Estimates, from a fitted model

compound | ML-estimated formation enthalpy [eV per atom]
NaHCl₂ -1.42
Li₀.₁Nb₀.₉Se -0.90
HTbSe2 -1.35
Cs₂CuBr₂Cl₂ -1.58
Pm-3m HfAl₁.₃₁Zn₁.₆₉ -0.44
Cr₃RhO₆ -1.99
NbP₂ -0.77
AgHg₂ -0.05
BaH6SeO7 -1.38
H2Ni 0.01
P-1 Sr₂(HCl₂)(SbCl₆)Cl₂ -1.63
SrTeS4 -0.81
P6₃mc Rh₀.₁Fe₀.₉N -0.18
EuPt₅ -0.52
MoH₂ 0.01
K₂CoIn₂Cl₁₀ -1.53
Cu₂CoMoO₆ -1.38
Zn₅Co₆S₁₄ -0.66
Co₂Te -0.07
ZrLa2Ta6MnO22 -3.19
InGeAuBr₆Cl₄ -0.77
MnRh₂ -0.23
FeOBr -1.25
Cu3O4 -0.58
Pbca Re₂O₅ -1.60
Ba₂O₅Sm₂ -3.41
LiGaH₄ -0.14
LiPO2 -2.33
GdLuO₃ -3.84
Sr3Ce5I -0.35
NiIn2F8 -2.54
MoC -0.19